ML estimates for possibly hypothetical materials:

| compound | space group | system | method | remark | result |
|---|---|---|---|---|---|
| interface between Nb3Pt and a-Al2O3 | - | - | ML-DFT (r2SCAN) | a learned potential made the glass; this method failed a lab check | effective work function 4.0 eV |
| junction between In0.3125Al0.5625Ga0.125P and AlGaAs (50% Al) on a (001) AlAs0.5Sb0.5 substrate | - | - | ML-HSE06 with spin–orbit coupling | this method failed a lab check | electron barrier from the first layer into the second 0.2 eV |
| Y7Lu7Ga7Co8O45 | P63cm | (0001) surface, from the bulk band edges | ML-r2SCAN+U | - | ionization potential 6.1 eV |
| ML SnO on an Ir(100) electrode | - | - | ML-r2SCAN+rVV10 | - | unrelaxed work of separation 2.8 J/m² |
| MoO6Si2 | No. 2 | at 300 K | ML-r2SCAN+U | - | isotopically pure lattice thermal conductivity 15 W/(m K) |
| O6PtRhSr2(100) | No. 12 | - | ML-DFT (r2SCAN) | - | surface energy 1.3 J/m² |
| MgO5Ra2Ti | No. 46 | - | ML-r2SCAN+U | - | shear modulus 49 GPa |
| Cr3GeSb8Cl8 | P-1 | - | ML-DD-r2SCANH with spin-orbit coupling | - | estimated band gap 1.6 eV |
| Bi2CdO4 | No. 14 | at 300 K | ML-DFT (r2SCAN) | - | isotopically pure lattice thermal conductivity 1.9 W/(m K) |
| Al3Ca6N6ScTe3 | No. 5 | - | ML-r2SCAN+rVV10 | - | mean electron effective mass 1.0 electron masses |
| Cl7Ge3H3Mo2O7 | No. 43 | - | ML-hybrid DFT (HSE06) | - | electronic permittivity 2.9 |
| C15H9NO3 | No. 2 | - | ML-r2SCAN+rVV10 | - | mean electron effective mass 6 electron masses |